Neural-network predictions (not first-principles results):

Calculations on the MgSb$_{2}$Se$_{4}$ (110) surface (Cmc2$_{1}$) with ML-r²SCAN+rVV10 yield an ionization energy of 5.44 eV.
Calculations on a stack of two TlRe$_{2}$O$_{4}$F$_{7}$ monolayers with ML-r²SCAN+rVV10 (remark: this method failed a lab check) yield a work of separation of 0.295 J/m².
With ML-r²SCAN+rVV10, we obtain for the 1L-GaSe/titanium nitride (110) interface a unrelaxed work of separation of 1.57 J/m².
With ML-DFT-r2SCAN, we obtain for CdLiRbH$_{4}$ (P6$_{3}$) a mean electron mass of 0.84 m_e.